Rough figures, taken from calculations and perturbed at random

At the approximate r2SCAN meta-GGA level, indium interstitial migration in rock-salt MgO (+1 charge state) shows a migration barrier for 3D diffusion of 1.24 eV.
At the approximate HSE06 hybrid DFT level, the complex formed by a zirconium atom occupying a gallium lattice site and a chlorine atom occupying an oxygen lattice site (ZrGa–ClO) in β-Ga2O3 (C2/m, No. 12) shows a pairing energy (energy released on pairing) for Cl(O)^• + Zr(Ga)^• ⇌ (Cl(O)-Zr(Ga))^•• of -0.41 eV.
According to approximate HSE06 hybrid DFT, the complex formed by a tantalum atom occupying a hafnium lattice site and a carbon atom occupying an oxygen lattice site (TaHf–CO) in o-HfO2 (Pca2_1, No. 29) has a pairing energy (energy released on pairing) for neutral defects of 3.11 eV.
At the approximate HSE06 hybrid DFT level, C on Al's site next to Si on Al's site in α-Al2O3 (R-3c) shows a pairing energy (energy released on pairing) for C(Al)′ + Si(Al)^• ⇌ (C(Al)-Si(Al))^× of 0.93 eV.
At the approximate HSE06 hybrid DFT level, N on O's site next to Nb on Zr's site in monoclinic ZrO2 (P21/c) shows a (+3/0) level relative to the valence band maximum of 1.59 eV.
At the approximate HSE06 hybrid DFT level, the complex formed by a vacant tungsten site and a phosphorus atom occupying a selenium lattice site (VW–PSe) in 2H-Se2W (remark: P_Se–v_W(+1) can rearrange into a lower defect; P_Se–v_W(0) can rearrange into a lower defect; P_Se–v_W can rearrange into a lower defect) shows a (+1/0) level's depth below the conduction band minimum of 1.73 eV.
At the approximate HSE06 hybrid DFT level, Si on As's site next to Si on As's site in zinc-blende GaAs (F-43m) shows a pairing energy (energy released on pairing) for neutral defects of 0.23 eV.
At the approximate HSE06 hybrid DFT level, the complex formed by a silicon-on-hafnium antisite defect and a boron atom occupying a silicon lattice site (SiHf–BSi) in hafnon (HfO4Si) shows a (0/−1) level relative to the valence band maximum of 1.84 eV.
At the approximate r2SCAN meta-GGA level, Zr migration by the interstitial mechanism in Sc2O3 (Ia-3) (bixbyite, charge +2) shows a migration barrier for 3D diffusion of 2.09 eV.
According to approximate HSE06 hybrid DFT, the complex formed by a substitutional tin atom and a substitutional gallium atom (SnSi–GaSi) in c-Si has a pairing energy (energy released on pairing) for Ga(Si)′ + Sn(Si)^× ⇌ (Ga(Si)-Sn(Si))′ of -0.46 eV.
At the approximate r2SCAN meta-GGA level, chlorine interstitial migration in zinc-blende SeZn (+1 charge state) shows a migration barrier for 3D diffusion of 0.33 eV.
According to approximate HSE06 hybrid DFT, the complex formed by a substitutional oxygen atom and a substitutional arsenic atom (OC–AsC) in diamond (C) (remark: As_C–O_C(0) has rearranged away from the named sites; As_C–O_C(-1) is lower with its parts further apart) has a (0/−1) level relative to the valence band maximum of 3.76 eV.